Estimates, from a fitted model

Columns: ML-estimated formation enthalpy [eV atom⁻¹]; ML-estimated shear modulus [GPa]; ML-estimated bulk modulus B [GPa]
Rb6BaTl2H14: -0.26 9.3 14.3
Si3Cu4: -0.05 56 124
Mn2B3: -0.38 148 220
CeOs2: -0.26 49.2 194
Tb2Li2O4: -3.2 54 108
MnNi2O4: -1.6 65 175
IN: 0.57 6.3 10.0
InCl3: -1.4 7.8 13.4
SrNi2: -0.09 31.8 83
PbPd: -0.36 24.7 86
Na2Ti4Co2O13: -2.6 57 118
Si5Ge2: -0.05 61 90
Sr2GeO4: -2.9 43.7 88
Rb2H2SO5: -1.8 10.4 25.0
KBi: -0.44 8.0 16.6
CaCd2: -0.32 22.3 41.1
TbB3.4Ge0.6: -0.63 123 162
ReAg4NO4: -0.60 14.6 49.8
MnF5: -2.0 12.4 15.5
Hf5Sb3: -0.68 48.9 114
HgO17Sc4Sn4Ti: -2.7 76 181
Cu4AgP3O12: -1.7 38.0 73
Mn1.96Ti0.7Rh5B2: -0.53 91 227
NbIn2: -0.11 55 96
Pb2GeO4: -1.5 21.0 36.2
AgSn2: -0.02 14.9 61
PbWS4: -0.50 15.0 33.9